These calculated values have been blurred a little, so none is exact

wurtzite AlN (P63mc), substitutional S on the N site as a nearest neighbour of a vacant N site
functional: approximate HSE06
equilibrium binding energy at mid-gap: -0.42 eV

β-Si3N4, C on Si's site next to a vacancy of Si
functional: approximate HSE06
remark: C_Si–v_Si can rearrange into a lower defect; v_Si can rearrange into a lower defect
neutral binding energy: 2.71 eV

alpha-Al2O3 (R-3c), Ga on Al's site next to N on O's site
functional: approximate HSE06
binding energy of the -1 complex: 0.13 eV

monoclinic ZrO2, Ti replacing a Zr atom next to the O vacancy
functional: approximate HSE06
binding energy (positive if they attract) (Ti_Zr(-1) + v_O(0) → Ti_Zr–v_O(-1)): -0.19 eV

wurtzite GaN, one F atom in an interstitial position as a nearest neighbour of a vacant Ga site
functional: approximate HSE06
remark: v_Ga–F_i(0) can rearrange into a lower defect; v_Ga–F_i can rearrange into a lower defect; F_i can rearrange into a lower defect
binding energy (positive if they attract) (between neutral defects): 2.97 eV

diamond cubic Si (Fd-3m), 1NN complex of the Ga_Si substitutional defect with a single Bi atom replacing Si
functional: approximate HSE06
binding energy (positive if they attract) (between neutral defects): 1.86 eV

quartz (SiO2) (P3221), C on Si's site next to F on O's site
functional: approximate HSE06
binding energy of the +1 complex: 2.11 eV

ZnO, -1 state of vacancy-mediated Al_Zn (V_Zn partner), wurtzite
functional: approximate HSE06
migration barrier (within the (0 0 1) plane): 1.84 eV

4H-SiC (P63mc), interstitial N beside C on the Si site
functional: approximate HSE06
remark: C_Si–N_i(+1) can rearrange into a lower defect; the host may rearrange around C_Si–N_i(+1); C_Si–N_i can rearrange into a lower defect; N_i can rearrange into a lower defect
binding energy of the complex formed via C_Si(0) + N_i(+1) → C_Si–N_i(+1): 2.19 eV

CaF2, K in interstitial configuration [+1], fluorite-type
functional: approximate HSE06
energy barrier for diffusion (excluding formation) (in all three dimensions): 2.13 eV

bixbyite Y2O3, single Y vacancy paired with the Ca-on-Y substitution at nearest-neighbour distance
functional: approximate HSE06
remark: the host may rearrange around Ca_Y–v_Y(0)
E_B (neutral): 1.08 eV

HfZrO4 (Pc), substitutional Al on the Zr site and Sr occupying one Hf site on neighbouring sites, an ordered alloy
functional: approximate HSE06
binding energy of the pair in charge state -3: -0.07 eV